Properties predicted by machine learning for real and hypothetical materials.

Nb in Fm-3m, dilute Mn solute by ML-DFT-r2SCAN -> heat of solution from its element 0.19 eV
tantalum-germanium-tellurium-selenium glass (8 at.% Ta, 23 at.% Ge, 54 at.% Te and 15 at.% Se) by ML-r²SCAN+rVV10 (remark: a learned potential made the glass) -> density 5.47 g/cm³
InGaSb<sub>2</sub>(100) (P-4m2) [zincblende (110)]/BaBiO<sub>3</sub>(20-1) (C2/m) junction by ML-r²SCAN+rVV10 (remark: this method failed a lab check) -> work of separation 1.19 J/m²
Sn(100)/orthorhombic perovskite-type SrSnO<sub>3</sub>(001) interface by ML-r²SCAN+rVV10 with HSE06 band edges -> electron barrier 0.21 eV
AgLa(SeO4)2 in C2/m by ML-DFT-HSE06 -> electronic permittivity 2.91
Hf<sub>17.3</sub>Si<sub>13.5</sub>Mg<sub>3.8</sub>O<sub>65.4</sub> glass by ML-DFT-r2SCAN (remark: a learned potential made the glass) -> static dielectric constant 10.9
Rh(110) (Fm-3m) contact to Al<sub>2</sub>O<sub>3</sub>(100) (C2/m) by ML-r²SCAN+rVV10 with HSE06 band edges (remark: this method failed a lab check) -> electron barrier 2.59 eV
film of InGaSb<sub>2</sub>(100) (P-4m2) [zincblende (110)] on K<sub>2</sub>S<sub>3</sub>(010) (Cmc2<sub>1</sub>) by ML-r²SCAN+rVV10 with HSE06 band edges -> valence offset (film less substrate) 1.35 eV
Cs<sub>2</sub>HgO<sub>2</sub>(110) (I4/mmm)/ZrAl<sub>3</sub>(001) (I4/mmm) junction by ML-r²SCAN+rVV10 (remark: this method failed a lab check) -> work of separation 1.93 J/m²
germanium-tellurium-selenium glass (37 at.% Ge, 20 at.% Te and 43 at.% Se) by ML-r²SCAN+rVV10 (remark: a learned potential made the glass) -> formation energy -0.10 eV/atom
Si<sub>35.59</sub>Y<sub>0.73</sub>O<sub>46.49</sub>N<sub>17.19</sub> glass by ML-DFT-HSE06 (remark: a learned potential made the glass) -> estimated gap with tail states 4.66 eV
monoclinic Ti<sub>2</sub>Ir<sub>2</sub>BiAs in Pm, substitutional tellurium on the arsenic site (TeAs), under the most favorable growth conditions for the defect by ML-r²SCAN with HSE06 band edges (remark: further charges may be stable) -> formation energy with Fermi level in mid gap 0.15 eV
orthorhombic KNaPtP<sub>2</sub> in Cmcm by ML-DFT-r2SCAN -> formation energy -0.62 eV per atom
Al<sub>3</sub>Sc(111)/spinel-type ZnAl<sub>2</sub>O<sub>4</sub>(001) interface by ML-r²SCAN+rVV10 with HSE06 band edges -> electron barrier 1.92 eV
monoclinic Y<sub>2</sub>SiO<sub>5</sub> (yttrium orthosilicate) in C2/c, substitutional magnesium on the yttrium site (MgY), under the most favorable growth conditions for the defect by ML-r²SCAN with HSE06 band edges (remark: further charges may be stable) -> formation energy with Fermi level in mid gap 0.18 eV
Ge/Al0.75Ga0.25As on Ge0.9Sn0.1(001) by ML-HSE06 + spin-orbit coupling (remark: this method failed a lab check) -> electron barrier from the first layer into the second 0.25 eV
Sn3Hf on amorphous Al2O3 with 7 O/nm² between them by ML-DFT-r2SCAN (remark: a learned potential made the glass) -> unrelaxed work of separation 2.66 J/m²
YNbN2 in I41/amd, (001) surface by ML-DFT-r2SCAN -> work function 2.08 eV
rhombohedral Cs<sub>2</sub>MnW<sub>3</sub>Se<sub>12</sub> in R-3m by ML-DFT-HSE06 -> estimated band gap 0.03 eV
interface of LaAl<sub>0.25</sub>Y<sub>0.75</sub>O<sub>3</sub> with PbHfO<sub>3</sub> (substrate: KTaO<sub>3</sub>(001)) by an ML model of a dielectric-dependent hybrid + spin-orbit coupling (remark: this method failed a lab check) -> hole barrier from the first layer into the second -0.67 eV
ZrSiS/1L Bi<sub>2</sub>Te<sub>3</sub> contact by ML-r²SCAN+rVV10 -> unrelaxed work of separation 0.31 J/m²
PdMg/a-SiO<sub>2</sub> gate stack by ML-DFT-r2SCAN (remark: a learned potential made the glass; this method failed a lab check) -> effective work function 3.48 eV
GaAs/ZnS0.125Se0.875 on InP(001) by ML-HSE06 + spin-orbit coupling (remark: this method failed a lab check) -> hole barrier from the first layer into the second 0.88 eV
triclinic C<sub>16</sub>H<sub>8</sub>N<sub>2</sub> in P-1 by ML-r²SCAN+rVV10 -> estimated band gap 1.61 eV
tetragonal Hf<sub>2</sub>In<sub>5</sub>(001) in P4/mbm by ML-r²SCAN+rVV10 -> work function 4.17 eV
amorphous N40Hf33B27 oxide by ML-r²SCAN+rVV10 (remark: a learned potential made the glass) -> formation energy -2.53 eV/atom
AlSb(110) covered by WC by ML-DFT-r2SCAN -> interface energy 2.41 J/m²
interface of SrSnO<sub>3</sub> with La<sub>0.5</sub>Y<sub>0.5</sub>ScO<sub>3</sub> (substrate: LaScO<sub>3</sub>(001)) by an ML model of a dielectric-dependent hybrid + spin-orbit coupling (remark: this method failed a lab check) -> electron barrier from the first layer into the second 2.64 eV
ScBe2N in P4/mmm, (111) surface by ML-BEEF-vdW, on RPBE's structures -> adsorption energy of OH by BEEF-vdW -2.05 eV
Nb<sub>3</sub>Pt/a-Al<sub>2</sub>O<sub>3</sub> gate stack by ML-DFT-r2SCAN (remark: a learned potential made the glass; this method failed a lab check) -> effective work function 4.02 eV
La4Ni2Sn6Rh in Pmm2 by ML-DFT-r2SCAN -> bulk modulus 75 GPa
BNO3 in R-3c, (10-10) surface by ML-r²SCAN+U -> surface energy 0.18 J/m²